Estimated by a model fitted to DFT

Formula & Symmetry & System & Method & Remark & Result \\
\hline
ordered Hf0.5Zr0.5O2 & Pc, no. 7 & V_Hf-Be_Hf complex, ordered mixed crystal & ML-estimated hybrid DFT (HSE06) & shallow levels aren't counted & transition level ε(−2/−1) measured from the VBM 1.63 eV \\
HfSiO4 & I41/amd & C on Si's site next to a vacancy of O & estimated hybrid DFT (HSE06) & shallow levels aren't counted & transition level ε(−3/−2) measured from the VBM 6.52 eV \\
rhombohedral LAO & - & Li_i-Ge_Al complex & surrogate hybrid DFT (HSE06) & shallow levels aren't counted & transition level ε(+1/+2) measured from the VBM 4.78 eV \\
zircon-type ZrSiO4 & - & Zr_i-Co_i complex & ML-hybrid DFT (HSE06) & shallow levels aren't counted & transition level ε(−3/−2) measured from the VBM 6.42 eV \\
cubic calcium fluoride & - & In_Ca-Ge_Ca complex & estimated hybrid DFT (HSE06) & shallow levels aren't counted & transition level ε(−2/−1) measured from the VBM 8.14 eV \\
monoclinic HfO2 & P21/c & Ni on Hf's site next to S on O's site & estimated hybrid DFT (HSE06) & shallow levels aren't counted & transition level ε(−3/−2) measured from the VBM 5.11 eV \\
c-boron nitride & - & F_i-S_N complex & ML-estimated hybrid DFT (HSE06) & shallow levels aren't counted & transition level ε(0/+1) measured from the VBM 0.54 eV \\
α-quartz GeO2 & P3121 & In on Ge's site next to Si on Ge's site & ML-estimated hybrid DFT (HSE06) & shallow levels aren't counted & transition level ε(0/+1) measured from the VBM 0.56 eV \\
β-silicon nitride & - & Li_i-B_Si complex & surrogate hybrid DFT (HSE06) & shallow levels aren't counted & transition level ε(−2/0) measured from the VBM 5.36 eV \\
zinc-blende GaAs & F-43m & Re on Ga's site next to interstitial Li & ML-estimated hybrid DFT (HSE06) & shallow levels aren't counted & transition level ε(+1/+2) measured from the VBM 0.28 eV \\
corundum (aluminum oxide) & - & Ni_i-K_i complex & estimated hybrid DFT (HSE06) & shallow levels aren't counted & transition level ε(+3/+4) measured from the VBM 0.42 eV \\
alpha-quartz silica & P3221, no. 154 & Cu_i-C_i complex & estimated hybrid DFT (HSE06) & shallow levels aren't counted & transition level ε(+2/+3) measured from the VBM 1.05 eV \\